Surrogate-model predictions

compound & theory & remark & W_sep [J/m^2] \\
\hline
Fd-3m SrPd2(110) on I-42d ZnGeAs2(110) & surrogate r2SCAN+rVV10 & this method failed a lab check: work of separation & 1.8 \\
Al(111) on V-ended SrVO3(001) (cubic perovskite structure) & surrogate r2SCAN+rVV10 & this method has passed no lab check, and failed one on pairs that react & 1.5 \\